Machine-learning estimates, not calculations

Crystal; Case; Functional; Binding energy (positive if they attract) (Fermi level at mid-gap) [eV]
monoclinic ZrO2; Ge occupying one Zr site and the Zr-on-O substitution on neighbouring sites; ML-estimated HSE06; 2.55